# Learned estimates of DFT results for real and hypothetical materials (not calculations)

Task: estimate the ML-r²SCAN shifted to the HSE06 gap result for YSiO [R-3m].
Answer: refractive index at 589 nm 3.66

Task: estimate the ML-r²SCAN shifted to the HSE06 gap result for CaCd2F6 [P-31m].
Answer: refractive index at 589 nm 1.51

Task: estimate the ML-r²SCAN shifted to the HSE06 gap result for LiSrYH4F2 [I4mm].
Answer: refractive index at 589 nm 1.92

Task: estimate the ML-r²SCAN+U shifted to the HSE06 gap result for Al3V4H4NO13 [R-3m].
Answer: refractive index at 589 nm 2.03

Task: estimate the ML-r²SCAN+rVV10 shifted to the HSE06 gap result for PbHg2F6 [Cmce].
Answer: refractive index at 589 nm 1.88

Task: estimate the ML-r²SCAN+rVV10 shifted to the HSE06 gap result for C13H12ClNO2 [P-1].
Answer: refractive index at 589 nm 1.89

Q: What does ML-r²SCAN+rVV10 shifted to the HSE06 gap give for CsRbNaAs [P-3m1]?
A: The refractive index at 589 nm is 3.05.

Task: estimate the ML-r²SCAN shifted to the HSE06 gap result for Mn2TiS4 [P4122].
Answer: refractive index at 589 nm 3.38

Q: What does ML-r²SCAN shifted to the HSE06 gap give for AmSiSeS3F5 [P21/c]?
A: The refractive index at 589 nm is 2.08.

Task: estimate the ML-r²SCAN shifted to the HSE06 gap result for BaMnSeS [R3m].
Answer: refractive index at 589 nm 2.40

Task: estimate the ML-r²SCAN shifted to the HSE06 gap+SOC result for NaNdSnTe3 [P-1].
Answer: refractive index at 589 nm 4.04

Task: estimate the ML-r²SCAN shifted to the HSE06 gap result for Na3WO4Br [P4/nmm].
Answer: refractive index at 589 nm 1.74

Q: What does ML-r²SCAN+rVV10 shifted to the HSE06 gap give for K2CaThTe4 [P2/m]?
A: The refractive index at 589 nm is 2.68.

Q: What does ML-r²SCAN+rVV10 shifted to the HSE06 gap give for CdSnAs2 [I-42d]?
A: The refractive index at 589 nm is 4.06.

Task: estimate the ML-r²SCAN shifted to the HSE06 gap+SOC result for FeAlTeCl4 [I-4].
Answer: refractive index at 589 nm 2.28

Task: estimate the ML-r²SCAN+U+rVV10 shifted to the HSE06 gap result for Mg(AsF6)2 [P-1].
Answer: refractive index at 589 nm 1.45

Q: What does ML-r²SCAN+rVV10 shifted to the HSE06 gap give for Al2SnCl8 [C2/m]?
A: The refractive index at 589 nm is 1.83.

Task: estimate the ML-r²SCAN+rVV10 shifted to the HSE06 gap result for MgFe2F8 [P-1].
Answer: refractive index at 589 nm 1.54

Q: What does ML-r²SCAN+rVV10 shifted to the HSE06 gap give for InAsAt [P-1]?
A: The refractive index at 589 nm is 3.68.

Task: estimate the ML-r²SCAN shifted to the HSE06 gap result for Ba5V6PoO23 [F222].
Answer: refractive index at 589 nm 1.99

Task: estimate the ML-r²SCAN+rVV10 shifted to the HSE06 gap result for Na29HoSi7S30 [P42/mnm].
Answer: refractive index at 589 nm 2.02

Task: estimate the ML-r²SCAN+rVV10 shifted to the HSE06 gap result for Sb8H6N6Se5 [P-1].
Answer: refractive index at 589 nm 3.73

Task: estimate the ML-r²SCAN shifted to the HSE06 gap result for K2VO2I3 [P-1].
Answer: refractive index at 589 nm 2.26

Q: What does ML-r²SCAN+rVV10 shifted to the HSE06 gap give for FrLiCu2Br4 [I222]?
A: The refractive index at 589 nm is 1.84.

Task: estimate the ML-r²SCAN+rVV10 shifted to the HSE06 gap result for MnS2 [P-6m2].
Answer: refractive index at 589 nm 4.31

Q: What does ML-r²SCAN shifted to the HSE06 gap give for NaScAs2O7 [C2]?
A: The refractive index at 589 nm is 1.75.

Q: What does ML-r²SCAN+rVV10 shifted to the HSE06 gap give for H20C8N8O [P21]?
A: The refractive index at 589 nm is 1.70.

Task: estimate the ML-r²SCAN shifted to the HSE06 gap result for Ca4BiAsO [P-1].
Answer: refractive index at 589 nm 3.37

Q: What does ML-r²SCAN+U shifted to the HSE06 gap give for NiMnO2 [P21/m]?
A: The refractive index at 589 nm is 2.40.

Task: estimate the ML-r²SCAN shifted to the HSE06 gap+SOC result for PbUTiO6 [P21/c].
Answer: refractive index at 589 nm 2.30

Task: estimate the ML-r²SCAN shifted to the HSE06 gap result for Yb6Si4Pd2O21 [Pa-3].
Answer: refractive index at 589 nm 2.00

Task: estimate the ML-r²SCAN shifted to the HSE06 gap result for TlSrO2Cl [P21/c].
Answer: refractive index at 589 nm 1.94